Estimates for ideal, clean interfaces

| Formula | Functional | Work of separation [J m⁻²] |
|---|---|---|
| P4/nmm ZrS(001) on Fd-3m YIr2(110) | ML-estimated r2SCAN+rVV10 | 2.7 |
| hexagonal Pt2Si3(0001) with a tetragonal InBi(001) overlayer | ML-estimated r2SCAN+rVV10 | 1.5 |